Surrogate-model predictions

When P63/mmc Pt2B(0001) on F-43m CdSe(110) is calculated with estimated r2SCAN+rVV10 (remark: this method failed a lab check: work of separation), the work of separation is 1.4 J/m². We ran estimated r2SCAN+rVV10 on R32 Ni3Se2(10-11) on Fm-3m Au(100) and found that its work of separation is 1.5 J/m². We ran estimated r2SCAN+rVV10 on Pm-3m ScRh3(100) on Pnma NiGe(001) and found that its work of separation is 4 J/m². When cubic CoSi₂(110) with a cubic NiMnSb(110) overlayer is calculated with estimated r2SCAN+rVV10, the work of separation is 2.8 J/m². We ran estimated r2SCAN+rVV10 on a CoAl(110) coating on LaPO₄(001) (monazite type) (remark: this method failed a lab check: a work of adhesion's change between two substrates) and found that its work of separation is 0.9 J/m². We ran estimated r2SCAN+rVV10 on tetragonal ZrSiS(001) with a cubic Fe(110) overlayer and found that its work of separation is 1.9 J/m². When Pd(001) on TiO2-ended BaTiO3(001) (cubic perovskite structure) is calculated with estimated r2SCAN+rVV10 (remark: this method failed a lab check: a work of adhesion's change between two substrates), the work of separation is 1.5 J/m². When P42/mnm RuO2(100) on P63/mmc GaS(0001) is calculated with estimated r2SCAN+rVV10 (remark: this method failed a lab check: work of separation), the work of separation is 0.3 J/m². We ran estimated r2SCAN+rVV10 on t-HfO₂(100) with a B1 KF(100) overlayer and found that its work of separation is 0.8 J/m². We ran estimated r2SCAN+rVV10 on rhombohedral perovskite LaCuO₃(011̄2) with a tetragonal InBi(001) overlayer and found that its work of separation is 1.7 J/m². When rutile-type IrO₂(100) with a trigonal ZrTe₂(0001) overlayer is calculated with estimated r2SCAN+rVV10, the work of separation is 0.4 J/m². We ran estimated r2SCAN+rVV10 on a La(111) coating on Al₂O₃(011̄2) (corundum structure) (remark: this method failed a lab check: a work of adhesion's change between two substrates) and found that its work of separation is 1.6 J/m². We ran estimated r2SCAN+rVV10 on P42/mnm V8N(100) on P63/mmc Zr2InN(0001) and found that its work of separation is 4.5 J/m². We ran estimated r2SCAN+rVV10 on rhombohedral Y₂C(0001) with a hexagonal Ru(101̄1) overlayer and found that its work of separation is 3.7 J/m². When P63/mmc Hf(0001) on I41md NbAs(101) is calculated with estimated r2SCAN+rVV10, the work of separation is 3.8 J/m². When orthorhombic antiperovskite Ba₃GeO(010) with a GdFeO3-type SrRuO₃(010) overlayer is calculated with estimated r2SCAN+rVV10 (remark: this method failed a lab check: work of separation), the work of separation is 2.3 J/m². When orthorhombic Pd₇Se₄(110) with a B35 CoSn(101̄0) overlayer is calculated with estimated r2SCAN+rVV10, the work of separation is 3 J/m². We ran estimated r2SCAN+rVV10 on tetragonal Cu₂ZnGeSe₄(103) with an orthorhombic K₂SO₄(100) overlayer and found that its work of separation is 0.5 J/m². When orthorhombic ZnSb(001) with a rhombohedral Sb₂Te₃(0001) overlayer is calculated with estimated r2SCAN+rVV10, the work of separation is 0.2 J/m². When I-42d CuGaTe2(110) on P213 RuSi(110) is calculated with estimated r2SCAN+rVV10, the work of separation is 1.6 J/m². We ran estimated r2SCAN+rVV10 on B2 TbZn(110) with an orthorhombic WP₂(111) overlayer and found that its work of separation is 3.1 J/m². When P4/mbm Ta3B2(111) on Pm-3m TbZn(100) is calculated with estimated r2SCAN+rVV10, the work of separation is 3.8 J/m². When rhombohedral Bi₂Se₃(0001) with a trigonal Co₂AlSi₂(011̄1) overlayer is calculated with estimated r2SCAN+rVV10 (remark: this method failed a lab check: work of separation), the work of separation is 0.7 J/m². When cubic PtAl(110) with a rhombohedral NiS(022̄1) overlayer is calculated with estimated r2SCAN+rVV10, the work of separation is 1.9 J/m². When Pm-3m LaB6(111) on P63/mmc Ti(0001) is calculated with estimated r2SCAN+rVV10, the work of separation is 4.1 J/m². We ran estimated r2SCAN+rVV10 on tetragonal BaWO₄(001) with a CsCl-type YbPd(110) overlayer (remark: this method failed a lab check: work of separation) and found that its work of separation is 1 J/m². We ran estimated r2SCAN+rVV10 on a CuAu(101) coating on HfO₂(210) (polar orthorhombic hafnia structure) (remark: this method failed a lab check: a work of adhesion's change between two substrates) and found that its work of separation is 1 J/m². We ran estimated r2SCAN+rVV10 on orthorhombic NdBO₃(101) with a CsCl-type TiTc(100) overlayer (remark: this method failed a lab check: work of separation) and found that its work of separation is 1.3 J/m². We ran estimated r2SCAN+rVV10 on tetragonal BaTiO₃(110) with a tetragonal InGaAs₂(112) [zincblende (110)] overlayer and found that its work of separation is 1.1 J/m². When tetragonal BaSrTi₂O₆(110) [perovskite (100)] with a cubic SrHg(100) overlayer is calculated with estimated r2SCAN+rVV10 (remark: this method failed a lab check: work of separation), the work of separation is 2.7 J/m². We ran estimated r2SCAN+rVV10 on layered hexagonal MgMoN₂(101̄0) with a body-centered cubic Na(110) overlayer (remark: this method failed a lab check: work of separation) and found that its work of separation is 0.9 J/m². When Fd-3m C(111) on P-3m1 La2O3(0001) is calculated with estimated r2SCAN+rVV10, the work of separation is 2.3 J/m².